Surrogate-model predictions

ML-estimated HSE06 predicts that the interstitial P atom with charge -1 in zinc-blende ZnTe has a long-range migration barrier of 0.66 eV.
surrogate r2SCAN predicts that P on interstitial sites carrying total charge +1 in polar orthorhombic HfO2 has a migration barrier of 1.37 eV.
ML-r2SCAN predicts that B_int [+1] in β-Ga2O3 has a hopping barrier for long-range diffusion of 1.27 eV.
ML-predicted r2SCAN gives the -2 state of Ru_Ge–V_Ge pair in Ge (diamond-cubic) an activation energy for migration of 1.46 eV.
estimated r2SCAN gives interstitial Ge in charge state +2 in SnO (P4/nmm) (tetragonal) a hopping barrier for long-range diffusion of 1 eV.
ML-r2SCAN predicts that F on Si moving with a neighbouring V_Si [-1] in 4H-SiC has a migration energy of 5.12 eV.
ML-HSE06 gives interstitially diffusing W [0] in silicon a kinetic barrier to long-range diffusion of 2.05 eV.
ML-HSE06 gives the 0 state of Nb atom at an interstitial site in zinc-blende BAs a migration energy of 2.73 eV.
ML-estimated r2SCAN gives W atom at an interstitial site, q = +4 in YF3 (Pnma) (orthorhombic) a hopping barrier for long-range diffusion of 2.08 eV.
surrogate r2SCAN predicts that the S interstitial, q = 0 in Al2O3 (corundum) has a rate-limiting migration barrier of 1.47 eV.
ML-estimated r2SCAN predicts that vacancy-mediated O_Ta (V_Ta partner) in TaN (WC-type) has a migration barrier of 3.56 eV.
ML-predicted HSE06 predicts that interstitial Ta in the +4 charge state in CdTe (F-43m) (zinc-blende) has a rate-limiting migration barrier of 1.48 eV.